Machine-learning estimates, not calculations

At the surrogate HSE06 level, the Ti_Ga-Lu_Ga complex in monoclinic gallium(III) oxide (remark: shallow levels aren't counted) shows a trap depth Ec − Et (1+/0) of 0.59 eV.